Estimated by a model fitted to DFT

| crystal | theory | remark | work of separation [J/m²] |
|---|---|---|---|
| Pb (100) (Fm-3m)/ScRh3 (100) (Pm-3m) | ML-r2SCAN+rVV10 | - | 2.8 |
| Pm-3m HoRh(111) on P63/mmc InSe(0001) | ML-r2SCAN+rVV10 | this method failed a lab check: work of separation | 1.5 |